Rough figures, taken from calculations and perturbed at random.

Estimated solute segregation energy ΔE$_{seg}$ referenced to a bulk-like site in Ge for Li as an interstitial at the interface of Ge on Si(110) (1.59×10¹⁴ per cm²) (approximate HSE06 hybrid DFT): about 0.02 eV.
The approximate HSE06 hybrid DFT energy to transfer the dopant from the GaAs interior to the interface for C in place of As at the interface of In0.25Ga0.75As on GaAs(001) (1.56×10¹⁴ per cm²) is -0.14 eV.
For reference, the approximate HSE06 hybrid DFT energy to transfer the dopant from the GaN interior to the interface for Al- or Ga-site In at the AlN-on-GaN(0001) interface (2.85×10¹⁴ cm⁻²) is about -0.1 eV.
In this work, the solute segregation energy ΔE$_{seg}$ referenced to a bulk-like site in Si for O as an interstitial at the interface of GaP on Si(001) (1.69×10¹⁴ per cm²) at the approximate HSE06 hybrid DFT level is -0.20 eV.
When Sn in place of Ge or Si at the interface of Ge on Si(110) (1.59×10¹⁴ per cm²) is treated with approximate r2SCAN meta-GGA, the solute segregation energy ΔE$_{seg}$ referenced to a bulk-like site in Ge is about -0.03 eV.
Estimated energy to transfer the dopant from the Si$_{0.5}$Ge$_{0.5}$ interior to the interface for Tl in place of Ge or Si at the interface of Si0.5Ge0.5 on Si(111) (1.95×10¹⁴ per cm²) (remark: the alloy is an ordered stand-in) (approximate r2SCAN meta-GGA): about 0.01 eV.
